Estimated by a model fitted to DFT

We ran ML-estimated HSE on the (Nᵢ + Coᵢ) complex in monoclinic hafnium oxide (P2₁/c, no. 14) (remark: shallow levels aren't counted) and found that its (5+/4+) charge transition level above the VBM is 0.77 eV.